lanthanum indium selenide La3InSe2 (Immm, No. 71)
functional: ML-HSE06 hybrid DFT
estimated energy band gap: 0.00 eV

bilayer NaReO2F4
functional: ML-r2SCAN+rVV10
remark: this method failed a lab check
energy per unit area required to separate the layers: 0.296 J m⁻²

I2 In1 O12 Sr6 Y1 (R-3c, No. 167), neutral Vac_In defect, indium chemical potential at its upper limit
functional: ML-r2SCAN meta-GGA
formation energy E_f: 4.61 eV

BaPtBi (P-6m2), neutral Ba vacancy, Ba-rich
functional: ML-r2SCAN meta-GGA
formation energy E_f: 4.25 eV

Ni(001) on NaCl(110) (rock salt structure)
functional: ML-r2SCAN+rVV10 with HSE06 band edges
Ec − EF at the interface: 2.27 eV

Ni4B3–3C-SiC(110) interface
functional: ML-r2SCAN with HSE06 band edges
remark: this method failed a lab check
Ec − EF at the interface: 0.61 eV

junction between AlAsP (P content 75%) and GaAsP (P content 12.5%), strained to GaAs (001)
functional: ML-HSE06+SOC
remark: this method failed a lab check
valence band offset Ev(first layer) − Ev(second layer): -0.78 eV

junction between AlPSb (Sb content 93.75%) and AlAsSb (Sb content 75%), strained to InP (110)
functional: ML-HSE06+SOC
remark: this method failed a lab check
conduction band offset Ec(second layer) − Ec(first layer): 0.04 eV

O5 P1 Sb1 (P2_12_12_1, No. 19), P–Sb exchange defect, charge: 0
functional: ML-r2SCAN meta-GGA
E_f (close antisite pair): 3.42 eV

(001)-oriented Al1 Pd2 Te1 surface (P2, No. 3)
functional: ML-r2SCAN meta-GGA
γ_surf: 0.25 J m⁻²

junction between Ba0.5Pb0.5Zr0.5Sn0.5O3 and YSc0.75In0.25O3, strained to Ba0.5Sr0.5HfO3 (001)
functional: an ML model of a dielectric-dependent hybrid+SOC
remark: this method failed a lab check
conduction band offset Ec(second layer) − Ec(first layer): 1.61 eV

Ba1 O10 Sc2 Si3 (P2_1/m, No. 11), Mg_Sc defect
functional: ML-HSE06 hybrid DFT
remark: further charges may be stable
donor level (1+/0) above Ev: 0.35 eV

a-Fe0.56Ta0.08B0.36
functional: ML-r2SCAN meta-GGA
remark: a learned potential made the glass
energy of formation: -0.06 eV atom⁻¹

NiAuAsTe (Pca21)
functional: ML-r2SCAN+rVV10, quasi-harmonic to first order
r²SCAN orientation-averaged coefficient of linear thermal expansion at 300 K: 12.8 10⁻⁶/K

zinc hafnium nitride Zn4HfN4 (Cmcm, No. 63)
functional: ML-r2SCAN meta-GGA
high-frequency dielectric constant ε∞ (r2SCAN): 7.11

Re(0001)/LaGaO3(100) interface
functional: ML-r2SCAN+rVV10 with HSE06 band edges
Ec − EF at the interface: 1.90 eV

RhGa–CdSe(0001) interface
functional: ML-r2SCAN meta-GGA
interface energy: 0.94 J m⁻²

amorphous Si29P14Se19Te38
functional: ML-r2SCAN+rVV10
remark: a learned potential made the glass
elastic modulus: 18.3 GPa

cubic Ca(111) grown on cubic GaP(110)
functional: ML-r2SCAN+rVV10
remark: this method failed a lab check
work per unit area to separate the interface into two free surfaces: 1.91 J m⁻²

(100)-oriented Bi1 Ga9 Ge2 P5 Sn1 surface (C2, No. 5)
functional: ML-RPBE
adsorption energy of CO calculated with the RPBE functional: -0.18 eV

tetragonal CrO2(101) contact on cubic CaO(100)
functional: ML-r2SCAN+rVV10 with HSE06 band edges
remark: this method failed a lab check
Ec − EF at the interface: 4.49 eV

orthorhombic Ru5Si3(010) contact on cubic Lu2Ti2O7(100)
functional: ML-r2SCAN+rVV10 with HSE06 band edges
remark: this method failed a lab check
Ec − EF at the interface: 0.97 eV

(10-1)-oriented Al1 Cu2 Ga1 In2 S2 surface (C2, No. 5)
functional: ML-r2SCAN meta-GGA
γ_surf: 0.52 J m⁻²

A15 W, dilute limit of Ru doping
functional: ML-r2SCAN meta-GGA
solution energy referenced to the solute's elemental chemical potential: 0.11 eV